Surrogate-model predictions (not simulated directly)

Q: What does ML-r2SCAN give for glassy W-P (16 at.% P, balance W) (remark: a learned potential made the glass)?
A: The mass per unit volume is 16.65 g/cm3.

Q: What does ML-r2SCAN+rVV10 give for amorphous Si69B21Zr10 oxide (remark: a learned potential made the glass)?
A: The mass per unit volume is 2.41 g/cm3.

Task: estimate the ML-r2SCAN+rVV10 result for hafnium zirconium yttrium silicon oxide glass (Hf0.45Zr0.38Y0.1Si0.07O1.95) (remark: a learned potential made the glass).
Answer: mass per unit volume 7.08 g/cm3

Q: What does ML-r2SCAN+rVV10 give for amorphous Si61Ti16Na14Ni9 oxide (remark: a learned potential made the glass)?
A: The mass per unit volume is 2.62 g/cm3.

Q: What does ML-r2SCAN+rVV10 give for S-As-Si glass (36 at.% As and 22 at.% Si, balance S) (remark: a learned potential made the glass)?
A: The mass per unit volume is 2.84 g/cm3.

Task: estimate the ML-r2SCAN+rVV10 result for amorphous Zn65Sn23Ge12 oxide (remark: a learned potential made the glass).
Answer: mass per unit volume 5.77 g/cm3

Q: What does ML-r2SCAN give for glassy Fe-Co-Y (19 at.% Co and 7 at.% Y, balance Fe) (remark: a learned potential made the glass)?
A: The mass per unit volume is 7.45 g/cm3.

Q: What does ML-r2SCAN+rVV10 give for Se-Sb-Ge glass (27 at.% Sb and 18 at.% Ge, balance Se) (remark: a learned potential made the glass)?
A: The mass per unit volume is 4.97 g/cm3.

Task: estimate the ML-r2SCAN result for amorphous Ni50N46P4 (remark: a learned potential made the glass).
Answer: mass per unit volume 5.67 g/cm3

Q: What does ML-r2SCAN+rVV10 give for Se-As-Ge glass (30 at.% As and 12 at.% Ge, balance Se) (remark: a learned potential made the glass)?
A: The mass per unit volume is 4.31 g/cm3.

Q: What does ML-r2SCAN+rVV10 give for Sn-Mg-P-K-O glass (cation ratio Sn:Mg:P:K = 80:8:9:3) (remark: a learned potential made the glass)?
A: The mass per unit volume is 5.89 g/cm3.

Task: estimate the ML-r2SCAN+rVV10 result for amorphous Si36Ca37Co27 oxide (remark: a learned potential made the glass).
Answer: mass per unit volume 3.31 g/cm3

Q: What does ML-r2SCAN give for glassy Fe-P-Nb (20 at.% P and 14 at.% Nb, balance Fe) (remark: a learned potential made the glass)?
A: The mass per unit volume is 7.33 g/cm3.

Task: estimate the ML-r2SCAN+rVV10 result for amorphous Sn65Al22Mg13 oxide (remark: a learned potential made the glass).
Answer: mass per unit volume 5.70 g/cm3

Task: estimate the ML-r2SCAN+rVV10 result for Si21.4Al13.5Hf2.6O51.3N11.3 glass (remark: a learned potential made the glass).
Answer: mass per unit volume 3.22 g/cm3

Task: estimate the ML-r2SCAN+rVV10 result for amorphous Hf87Al8Ag5 oxynitride with 35% N (remark: a learned potential made the glass).
Answer: mass per unit volume 9.53 g/cm3